Output of a DFT surrogate for materials that may not exist (not calculations).

ML-r2SCAN run on Zr4GaRhO2 (P-6m2) finished: imaginary part of the dielectric constant due to interband transitions at 1 eV = 38
ML-r2SCAN run on Sr3Pt4Si2 (C2/m) finished: imaginary part of the dielectric constant due to interband transitions at 1 eV = 25
ML-r2SCAN run on Ni2Pd (Cmcm) finished: imaginary part of the dielectric constant due to interband transitions at 1 eV = 41
ML-r2SCAN run on In4Pd5Sn4 (R3m) finished: imaginary part of the dielectric constant due to interband transitions at 1 eV = 32
ML-r2SCAN run on Hf2TiC3 (P-3m1) finished: imaginary part of the dielectric constant due to interband transitions at 1 eV = 25
ML-r2SCAN run on PdMg2Bi (Imma) finished: imaginary part of the dielectric constant due to interband transitions at 1 eV = 37
ML-r2SCAN run on Mg3ZrPt2 (Pmc21) finished: imaginary part of the dielectric constant due to interband transitions at 1 eV = 40
ML-r2SCAN run on Y3Mg4Ga (P4/mmm) finished: imaginary part of the dielectric constant due to interband transitions at 1 eV = 31
ML-r2SCAN+rVV10 run on CoAu2AlZn4 (I-42m) finished: imaginary part of the dielectric constant due to interband transitions at 1 eV = 36
ML-r2SCAN run on Sc2K2Ni (P4/mbm) finished: imaginary part of the dielectric constant due to interband transitions at 1 eV = 22
ML-r2SCAN run on Pd5ZnIn2 (Pbam) finished: imaginary part of the dielectric constant due to interband transitions at 1 eV = 54
ML-r2SCAN run on Mg4Pt2In5 (P2/m) finished: imaginary part of the dielectric constant due to interband transitions at 1 eV = 65
ML-r2SCAN run on CeMg5Zr4Ga3Pd6 (I-4m2) finished: imaginary part of the dielectric constant due to interband transitions at 1 eV = 36
ML-r2SCAN+rVV10 run on CuCr2Bi (P3m1) finished: imaginary part of the dielectric constant due to interband transitions at 1 eV = 26
ML-r2SCAN run on La2Au4ZnGe3 (P-4m2) finished: imaginary part of the dielectric constant due to interband transitions at 1 eV = 23
ML-r2SCAN run on ScPtAuZn (F-43m) finished: imaginary part of the dielectric constant due to interband transitions at 1 eV = 26
ML-r2SCAN run on CePd2Au3 (Cmmm) finished: imaginary part of the dielectric constant due to interband transitions at 1 eV = 36
ML-r2SCAN+rVV10 run on Th2YTe4 (Cmcm) finished: imaginary part of the dielectric constant due to interband transitions at 1 eV = 13
ML-r2SCAN run on Sc6CoTe2 (P-62m) finished: imaginary part of the dielectric constant due to interband transitions at 1 eV = 29
ML-r2SCAN run on Ba2Au5In5 (Amm2) finished: imaginary part of the dielectric constant due to interband transitions at 1 eV = 44
ML-r2SCAN run on NiCu2Ge2 (P4/nmm) finished: imaginary part of the dielectric constant due to interband transitions at 1 eV = 40
ML-r2SCAN run on LaSc2Pt (P4/mmm) finished: imaginary part of the dielectric constant due to interband transitions at 1 eV = 38
ML-r2SCAN run on Ca2Mn2Sn (P-62c) finished: imaginary part of the dielectric constant due to interband transitions at 1 eV = 22
ML-r2SCAN run on Li3Nb5Co5Ni2Ru5 (P-6m2) finished: imaginary part of the dielectric constant due to interband transitions at 1 eV = 44